Values estimated by a neural network for possibly hypothetical materials (not first-principles results)

1. ZnSiAgPd₃Rh (Pbam): ML-r²SCAN incompressibility 169 GPa
2. TlPbPS₄ (Cc): ML-r²SCAN+rVV10 incompressibility 25 GPa
3. MoIr3Cu2 (P4/mmm): ML-r²SCAN incompressibility 274 GPa
4. Mn₈Pt₇Be (I4/mmm): ML-r²SCAN incompressibility 164 GPa
5. MgCuSn2As4 (I-4): ML-r²SCAN+rVV10 incompressibility 61 GPa
6. PrNiZn (P-62m): ML-r²SCAN incompressibility 80 GPa
7. Al₃CoPd₄W₄ (I4/mmm): ML-r²SCAN incompressibility 215 GPa
8. Mg₂₄CuV₅O₃₀ (P1̄): ML-r²SCAN+U incompressibility 166 GPa